Predictions of a model fitted to DFT for materials that may not exist (not calculations).

1. RbFeN2O7 [C2], (132) surface: ML-r2SCAN+U surface energy 0.23 J/m2
2. Sn2TaSe2 [P63/mmc, No. 194], one tin and one tantalum atom with their lattice sites swapped, charge: 0: ML-r2SCAN meta-GGA energy to exchange two nearby atoms 3.69 eV
3. Mg3SiO5 [I4/mcm, No. 140]: ML-HSE06 hybrid DFT estimated band gap 5.86 eV
4. amorphous Ga51Hf33Sr16 oxide: ML-r2SCAN+rVV10 (remark: a learned potential made the glass) formation energy -2.82 eV/atom